A V(O)^{0} center in Ni2ZrWO6 in Fm-3m, cubic (O-rich limit) was studied in ML-r²SCAN, where its E_f equals 4.85 eV. Within ML-r²SCAN+rVV10, a v(Zn)^{0} center in Zn3VTe4 in P-43m, cubic (Zn-rich limit) is found to have an E_f of 1.12 eV. A V(Te)^{0} center in Cs2NdYTe4 in P2/m, monoclinic (Te-rich limit) was studied in ML-HSE06+D3, where its E_f equals 4.23 eV. A V(Ge)^{0} center in alpha-Sr2GeN2 (Ge-rich limit) was studied in ML-r²SCAN, where its E_f equals 2.32 eV. A V(Mn)^{0} center in Mn5Al3Ga2Ni2Pt2 in Pmn2_1, orthorhombic (Mn-rich limit) was studied in ML-r²SCAN, where its E_f equals 0.57 eV. A V(O)^{0} center in MgAs2O6 in I4/mcm, tetragonal (O-rich limit) was studied in ML-r²SCANh, where its E_f equals 2.74 eV. A neutral Cr vacancy in AgCr2Se4 in Fd-3m (Cr-rich) was studied in ML-r²SCAN, where its E_f equals 3.91 eV. Within ML-r²SCAN, a V(O)^{0} center in ordered In0.75Ga1.25O3 in Ia-3d, cubic (O-rich limit) is found to have an E_f of 4.26 eV. Within ML-r²SCAN, a neutral I vacancy in Ni2Nb8I21 in C2/m (I-rich) is found to have an E_f of 2.33 eV. A V(O)^{0} center in NiGeO3 in Pnma, orthorhombic (O-rich limit) was studied in ML-r²SCAN, where its E_f equals 4.40 eV. Within ML-r²SCAN+rVV10, a V(S)^{0} center in LiDy4Al3As6S2 in P-4m2, tetragonal (S-rich limit) is found to have an E_f of 4.61 eV. Within ML-r²SCAN, a neutral Zr vacancy in Zr3SnFe in Cmcm (Zr-rich) is found to have an E_f of 2.45 eV.